# Learned estimates of DFT results for possibly hypothetical materials (not calculations)

[ML-r2SCAN with spin–orbit coupling] trigonal zirconium tungstate: conduction-band spin-splitting coefficient α = 0.0000 eV Å
[ML-r2SCAN with spin–orbit coupling] TlAlGeS3 (P21/m): conduction-band spin-splitting coefficient α = 0.0000 eV Å
[ML-r2SCAN with spin–orbit coupling] LiVS3 (Pnma): conduction-band spin-splitting coefficient α = 0.0000 eV Å
[ML-r2SCAN with spin–orbit coupling] Rb2NaBiCl6 (P21/c): conduction-band spin-splitting coefficient α = 0.0000 eV Å
[ML-r2SCAN with spin–orbit coupling] B14H16S4 (P-1): conduction-band spin-splitting coefficient α = 0.0000 eV Å
[ML-r2SCAN with spin–orbit coupling] Na2HfSnS4 (P2/m): conduction-band spin-splitting coefficient α = 0.0000 eV Å
[ML-r2SCAN with spin–orbit coupling] Be3Ge3Te2Se4 (C2/m): conduction-band spin-splitting coefficient α = 0.0000 eV Å
[ML-r2SCAN with spin–orbit coupling] Ca2ZnTeS5 (Cmc21): conduction-band spin-splitting coefficient α = 0.2545 eV Å
[ML-r2SCAN with spin–orbit coupling] ZnNiPdO4 (P1): conduction-band spin-splitting coefficient α = 0.0681 eV Å
[ML-r2SCAN with spin–orbit coupling] Ga2SnMoO8 (Cmmm): conduction-band spin-splitting coefficient α = 0.0000 eV Å
[ML-r2SCAN with spin–orbit coupling] Ba4As2Te (C2221): conduction-band spin-splitting coefficient α = 0.0787 eV Å
[ML-r2SCAN with spin–orbit coupling] S5H9N2LiO6 (P-1): conduction-band spin-splitting coefficient α = 0.0000 eV Å
[ML-r2SCAN with spin–orbit coupling] KHg(SCN)3 (P21/m): conduction-band spin-splitting coefficient α = 0.0000 eV Å
[ML-r2SCAN with spin–orbit coupling] RbAgS2O7 (P-1): conduction-band spin-splitting coefficient α = 0.0000 eV Å
[ML-r2SCAN with spin–orbit coupling] CsBiOSe (P4/nmm): conduction-band spin-splitting coefficient α = 0.0000 eV Å
[ML-r2SCAN with spin–orbit coupling] Tl2Sn2Se5 (C2/m): conduction-band spin-splitting coefficient α = 0.0000 eV Å
[ML-r2SCAN with spin–orbit coupling] lithium carbonate (Li2CO3) (P63/mmc): conduction-band spin-splitting coefficient α = 0.0000 eV Å
[ML-r2SCAN with spin–orbit coupling] ScBaF5 (Immm): conduction-band spin-splitting coefficient α = 0.0000 eV Å
[ML-r2SCAN with spin–orbit coupling] C8H9ClOS (P-1): conduction-band spin-splitting coefficient α = 0.0000 eV Å
[ML-r2SCAN with spin–orbit coupling] Ca2AgBiO6 (P21/m): conduction-band spin-splitting coefficient α = 0.0000 eV Å
[ML-r2SCAN with spin–orbit coupling] BaY2Mg3ZnS8 (Cmcm): conduction-band spin-splitting coefficient α = 0.0000 eV Å
[ML-r2SCAN with spin–orbit coupling] Ba2SnTe3 (Immm): conduction-band spin-splitting coefficient α = 0.0000 eV Å
[ML-r2SCAN with spin–orbit coupling] Ba5Mg5Cu2Te6S6 (R-3): conduction-band spin-splitting coefficient α = 0.0000 eV Å
[ML-r2SCAN with spin–orbit coupling] RbKCuAs (P21/m): conduction-band spin-splitting coefficient α = 0.0000 eV Å
[ML-r2SCAN with spin–orbit coupling] FrNaAgSb (P21/m): conduction-band spin-splitting coefficient α = 0.0000 eV Å
[ML-r2SCAN with spin–orbit coupling] Sm2AlIn2GaS8 (P21/c): conduction-band spin-splitting coefficient α = 0.0000 eV Å
[ML-r2SCAN with spin–orbit coupling] Ba2S3 (C2): conduction-band spin-splitting coefficient α = 0.0921 eV Å
[ML-r2SCAN with spin–orbit coupling] SbP3Se6 (Cmcm): conduction-band spin-splitting coefficient α = 0.0000 eV Å
[ML-r2SCAN with spin–orbit coupling] KScTlInCl6 (R-3): conduction-band spin-splitting coefficient α = 0.0000 eV Å
[ML-r2SCAN with spin–orbit coupling] Ca2TeS (R-3m): conduction-band spin-splitting coefficient α = 0.0000 eV Å
[ML-r2SCAN with spin–orbit coupling] BaAgScS3 (P21/m): conduction-band spin-splitting coefficient α = 0.0000 eV Å
[ML-r2SCAN with spin–orbit coupling] Ra6Te3Se2S (P42/m): conduction-band spin-splitting coefficient α = 0.0000 eV Å